Machine-learning estimates, not calculations

m-HfO$_2$, cobalt–scandium complex (Co$_{\mathrm{i}}$–Sc$_{\mathrm{Hf}}$) by ML-predicted HSE (remark: shallow levels aren't counted) -> double acceptor level (1-/2-) above E$_v$ 5.3 eV